Surrogate-model predictions

Calculations on the Be_Ga–I_O complex in beta-Ga2O3 with ML-DFT-HSE06 (remark: shallow levels aren't counted) yield a (2+/+) thermodynamic transition level above the valence band edge of 1.03 eV. With estimated DFT-HSE06, we obtain for N on Ge's site next to interstitial Li in diamond-cubic Ge (space group Fd-3m) a complex binding energy (isolated defects minus complex) for Fermi energy at the valence band edge of 0.3 eV. Calculations on interstitial molybdenum (Mo_i) diffusion in CdTe (+1 charge state) with ML-predicted DFT-r2SCAN yield a migration barrier of 0.79 eV. With ML-DFT-HSE06, we obtain for the V_O–Li_i complex in monoclinic HfO2 a complex binding energy (isolated defects minus complex) for V_O^0 + Li_i^+ -> (V_O–Li_i)^+ of 0.69 eV.